Machine-learning estimates for known or invented materials (not first-principles results):

With ML-HSE06, we obtain for the F<sub>Se</sub> defect in trigonal ordered ZnTe<sub>0.5</sub>Se<sub>0.5</sub> (space group P3m1, trigonal) (remark: further charges may be stable) a transition level above valence band (0/-1) of 1.19 eV.
Calculations on LaH3 (space group P-421c) (at 300 K) with ML-r2SCAN+rVV10 yield an isotopically pure lattice thermal conductivity of 10.6 W/(m K).
With ML-r2SCAN with HSE06 band edges, we obtain for the Ag<sub>i</sub> defect in hexagonal PdAg<sub>2</sub>O<sub>3</sub> (space group P6<sub>3</sub>cm, hexagonal) (in the growth that favours it most) (remark: further charges may be stable) a formation energy with Fermi level in mid gap of 1.62 eV.
Calculations on Ac4N2Te2S (space group C2/m) with ML-r2SCAN and r2SCAN+rVV10 yield a static dielectric constant of 19.6.
Calculations on a strontium stannate/Ba<sub>0.5</sub>Sr<sub>0.5</sub>Zr<sub>0.75</sub>Sn<sub>0.25</sub>O<sub>3</sub> heterostructure grown on Sr<sub>0.5</sub>Pb<sub>0.5</sub>SnO<sub>3</sub>(001) with an ML model of a dielectric-dependent hybrid + spin-orbit coupling (remark: this method failed a lab check) yield a hole barrier from the first layer into the second of -0.07 eV.
Calculations on single-layer gallium(II) sulfide contacted by ruthenium(0001) with ML-r2SCAN+rVV10 with HSE06 band edges (remark: this method failed a lab check) yield an electron barrier of 0.82 eV.
With ML-r2SCAN, we obtain for tetragonal Ir<sub>4</sub>RhNi (space group P4/mmm, tetragonal) a plasma frequency of 7.30 eV.
Calculations on SrHfV2O8 (space group C2/m) with ML-r2SCAN yield an electron effective mass of 1.44 m_e.